Predictions of a model fitted to DFT for known or invented materials (not calculations):

crystal  symmetry  theory  single-crystal elastic constant C12 [GPa]
Cr2HfSbO8  Cmmm  ML-r2SCAN+U  23
Ac6 As5 Bi1  C2/m  ML-r2SCAN+rVV10  29
Cl1 I1  Pnma  ML-r2SCAN+rVV10  7
Au2 Ge1 I4 La6 Ni2  P4/nmm  ML-r2SCAN  28
F4 Li1 Sb1  P2₁3  ML-r2SCAN  16
Ba4 Li1 Rh2 Zn1  P-6m2  ML-r2SCAN+rVV10  23
Ga5NiPd4  P4/mmm  ML-r2SCAN  145
Cu9 Ga6 Hf6 Y4  C2/m  ML-r2SCAN  79